Estimates, from a fitted model

For each compound: ML-estimated fundamental gap [electron-volts]; ML-estimated formation enthalpy [eV/atom]; ML-estimated compression modulus [GPa]; ML-estimated high-frequency dielectric constant; ML-estimated Debye temperature Θ_D [K]
SnZr0.75Ti0.25Se3: 0.85 -1.02 32 12 198
Y0.5Sc0.5CuS2: 1.90 -1.57 75 7.4 329
Nd1.88La0.12Zr2O7 (Fd-3m): 4.86 -3.82 170 4.3 511
Ti0.95Ta0.05O2: 3.31 -3.27 200 6.1 689
CdAgPSe4 (Pna21): 1.97 -0.34 37 7.1 183
Lu1.6Er0.4CdS4: 2.54 -1.86 76 5.4 237
Mn5SbInTe8: 0.90 -0.43 33 12 172
HoBiW2O9: 3.27 -2.40 100 4.9 321